Compound & Theory & Remark & Result \\
\hline
amorphous 52ZrO$_2$·41SnO$_2$·7WO$_3$ & ML-r²SCAN with HSE06's shift & a learned potential made the glass; this method failed a lab check & predicted Tauc bandgap E$_g$ 4.0 eV \\
amorphous Sn48Zn34Mg18 oxide & ML-r²SCAN+rVV10 & a learned potential made the glass & mass density (ρ) 5.9 g/cm³ \\